Estimated by a model fitted to DFT

formula  symmetry  case  method  result
m-HfO2  -  Fe_Hf-P_O complex  ML-predicted HSE06  binding energy associated with Fe_Hf(-1) + P_O(+2) → Fe_Hf–P_O(+1) 2.31 eV
beta-Ga2O3  C2/m  C on O's site next to interstitial vanadium (V, which isn't a vacancy)  surrogate HSE06  association energy for C_O^+4 + vanadium_i^+3 -> (C_O-vanadium_i)^+7 (positive = bound) -2.55 eV
4H-SiC  -  -1 state of interstitial Ta  ML-estimated r2SCAN  migration barrier 2.21 eV
ZrO2  P42/nmc  In_Zr bound to a nearest-neighbour Zr vacancy in charge state -5, tetragonal  ML-estimated r2SCAN  diffusion barrier 2.7 eV